formula	space group	functional	remark	κ_min [W/m-K]
Ca2TaN3	P3121	ML-r2SCAN meta-GGA	-	1.0
Ag₄RhNb	F4̄3m	ML-r2SCAN meta-GGA	probably metallic, and in good metals electrons carry most of the heat	0.77
Zn₃Ag₂Sb₃Pd₈	P3m1	ML-r2SCAN meta-GGA	probably metallic, and in good metals electrons carry most of the heat	0.60
Cu₅LaSrTe₈	R3̄	ML-r²SCAN+rVV10	probably metallic, and in good metals electrons carry most of the heat	0.40
KB₂O₂F₄	Pnma	ML-r2SCAN meta-GGA	-	0.82
Co₁₁Er₃B₄	P6/mmm	ML-r2SCAN meta-GGA	probably metallic, and in good metals electrons carry most of the heat	1.3
Ca2GeAs2	P21/c	ML-r²SCAN+rVV10	-	0.68
GeCoNiRh	Pmmm	ML-r2SCAN meta-GGA	probably metallic, and in good metals electrons carry most of the heat	1.2
SbMo₃Rh₂O₁₁	C2/m	ML-r2SCAN meta-GGA	probably metallic, and in good metals electrons carry most of the heat	1.5
Ga₂IrNb	P321	ML-r2SCAN meta-GGA	probably metallic, and in good metals electrons carry most of the heat	0.9
Pt₆Ag₃Co₂Zn₂	P2₁	ML-r2SCAN meta-GGA	probably metallic, and in good metals electrons carry most of the heat	0.73
Am4Te	Pm-3m	ML-r²SCAN+rVV10	probably metallic, and in good metals electrons carry most of the heat	0.31
Cu₃Ni₂Si	P6₃/mmc	ML-r2SCAN meta-GGA	probably metallic, and in good metals electrons carry most of the heat	1.3
La₂SrB₁₈	P4/mmm	ML-r2SCAN meta-GGA	probably metallic, and in good metals electrons carry most of the heat	2.4
Sn₂RuMg₈	Immm	ML-r2SCAN meta-GGA	probably metallic, and in good metals electrons carry most of the heat	0.71
CuIr₂Sc₄	R3̄m	ML-r2SCAN meta-GGA	probably metallic, and in good metals electrons carry most of the heat	0.74
Rb2CdSnS4	Pmn21	ML-r2SCAN meta-GGA	-	0.39
Pt6InSb	P4/mmm	ML-r2SCAN meta-GGA	probably metallic, and in good metals electrons carry most of the heat	0.65
FeLa₆Ba	C2/c	ML-r2SCAN meta-GGA	probably metallic, and in good metals electrons carry most of the heat	0.25
WV₄Hf	Pbcn	ML-r2SCAN meta-GGA	probably metallic, and in good metals electrons carry most of the heat	0.82
Y₂SmSr₂PO₈	I4/mcm	ML-r2SCAN meta-GGA	-	1.2
ZnPd₂RhSc₄	R3̄m	ML-r2SCAN meta-GGA	probably metallic, and in good metals electrons carry most of the heat	0.8
NbCuSe₄	C2/m	ML-r²SCAN+U	probably metallic, and in good metals electrons carry most of the heat	0.50
RuVTb₄	F4̄3m	ML-r2SCAN meta-GGA	probably metallic, and in good metals electrons carry most of the heat	0.45